# A fitted model's guesses for known or invented materials (not simulated directly)

Formula & Method & Remark & Formation energy per atom [eV per atom] \\
\hline
amorphous Zr$_{0.45}$Cu$_{0.33}$Ni$_{0.15}$Ta$_{0.07}$ & ML-r2SCAN & a learned potential made the glass & -0.08 \\